Neural-network predictions for real and hypothetical materials (not first-principles results).

formula & space group & system & method & remark & result \\
\hline
monoclinic Ca$_{2}$NiZn$_{4}$Ga$_{3}$ & C2/m & - & ML-DFT-r2SCAN & - & estimated bandgap 0.00 eV \\
orthorhombic Ag$_{3}$Sn (001)/monoclinic Ga$_{2}$S$_{3}$ (010) stack & - & - & ML-r2SCAN+rVV10 with HSE06 band edges & this method failed a lab check & Schottky barrier height for electrons 1.51 eV \\
triclinic Mg$_{4}$Cd$_{3}$ZnHf$_{8}$O$_{24}$ & P$\bar{1}$ & (001)-oriented surface & ML-RPBE & - & H adsorption energy (RPBE) 0.83 eV \\
K3OI & Pm-3m & N on O's site & ML-r2SCAN+rVV10 with HSE06 band edges & further charges may be stable & E(+1/0) - E$_{VBM}$ 0.91 eV \\